Surrogate-model predictions

crystal & symmetry & system & method & result \\
\hline
HfZrO4 & Pc & first-neighbour pair formed by the P_Zr substitutional defect and W on the Hf sublattice, an ordered alloy & surrogate HSE06 & stabilization energy of the pair in P_Zr(-3) + W_Hf(-1) → P_Zr–W_Hf(-4) 0.27 eV \\
polar orthorhombic HfO2 & - & Lu on Hf's site next to P on Hf's site & ML-estimated HSE06 & defect-pair binding energy for Lu_Hf(-1) + P_Hf(+1) → Lu_Hf–P_Hf(0) 0.43 eV \\
α-quartz SiO2 & - & nearest-neighbour pair of substitutional Y on the Si site and a single B atom replacing Si & ML-estimated HSE06 & binding energy (positive if they attract) (B_Si(-1) + Y_Si(-1) → B_Si–Y_Si(-2)) -0.58 eV \\
4H-SiC & - & complex of Ga substituting for C and Ti occupying one Si site at nearest-neighbour separation & ML-HSE06 & complex binding energy for total charge -1 0.37 eV \\